Al4 Mo2 Yb1 in I4/mmm / ML-r2SCAN / compression modulus 132 GPa
Cr (110)/BaO-terminated BaTiO₃ (001) (cubic perovskite type) / ML-r2SCAN+rVV10 with HSE06 band edges / Schottky barrier Φn 0.37 eV
magnesium metatitanate in R3̄, Mg antisite on the Ti site (Mg_Ti) / ML-r2SCAN with HSE06 band edges (remark: further charges may be stable) / (-/0) CTL above the VBM 1.27 eV
Be1 Os1 W1 in Ima2 / ML-r2SCAN / E_f -0.15 eV atom⁻¹
Y3CuSiSe7 in P63, Y on Cu's site, in the growth that favours it most / ML-r2SCAN with HSE06 band edges (remark: further charges may be stable) / formation energy (EF = Eg/2) 2.13 eV
cubic SrTe (100) grown on cubic HfN (100) / ML-r2SCAN+rVV10 (remark: this method failed a lab check) / work of interfacial separation 0.79 J m⁻²
Tl (0001)/BaO-terminated BaTiO₃ (001) (cubic perovskite type) / ML-r2SCAN+rVV10 with HSE06 band edges / Schottky barrier Φn 1.47 eV
Ba2 Ga1 N1 O2 in Cmc2₁ / ML-r2SCAN / compression modulus 79 GPa
single-layer ZrSe₂/Au (100) interface / ML-r2SCAN+rVV10 with HSE06 band edges (remark: this method failed a lab check) / Schottky barrier Φn 0.29 eV
La1 Pd1 Se2 in P2₁/c, Se-site vacancy (V_Se), in the growth that favours it most / ML-r2SCAN with HSE06 band edges (remark: further charges may be stable) / formation energy (EF = Eg/2) 1.54 eV
La6YGa2 in C2/m / ML-r2SCAN / bare plasma frequency ωpl 2.39 eV
Zn (0001)/NiGe (011) (MnP type) / ML-r2SCAN+rVV10 (remark: this method failed a lab check) / work of separation (WoS) 1.55 J m⁻²
Ca3 La1 Pt8 in R3m, (0001) face / ML-r2SCAN / surface energy σ 1.37 J m⁻²
MgIn/Si (111) Schottky contact / ML-r2SCAN with HSE06 band edges (remark: this method failed a lab check) / Schottky barrier Φn 0.55 eV
crystalline W3Mg on amorphous HfO2 / ML-r2SCAN (remark: a learned potential made the glass) / work per unit area to separate the interface without relaxation 2.98 J m⁻²
a-SiO₂/a-HfO₂ interface with In–V oxide interlayer (cation ratio 75:25) / ML-r2SCAN (remark: a learned potential made the glass; this method failed a lab check; the HfO2 is largely crystalline) / gate threshold voltage shift -0.130 V